Crystal; Space group; Theory; Absorption cross section per particle volume (C_abs/V) for a small sphere immersed in water, 400 to 700 nm [μm²/μm³]
La₂Fe₂As₂O; #139; ML-DFT (r2SCAN); 14.8